Task: estimate the ML-r²SCAN+rVV10 result for Sn₀.₈₂Ge₀.₁Zn₀.₀₈O₁.₉₂ glass (remark: a learned potential made the glass).
Answer: formation energy -1.71 eV/atom

Task: estimate the ML-r2SCAN meta-GGA result for amorphous Ti49Nb37Y14 oxide (remark: a learned potential made the glass).
Answer: static dielectric constant 26.9

Q: What does ML-r2SCAN meta-GGA give for Ag and Zn on each other's sites in Ag2Zn3F8 (C2/m) (charge: 0)?
A: The energy to exchange two nearby atoms is 0.74 eV.

Task: estimate the ML-r²SCAN+rVV10 result for BiCa₃P (R3̄c) (evaluated at temperature T = 300 K).
Answer: isotopically pure lattice thermal conductivity 1.48 W/(m K)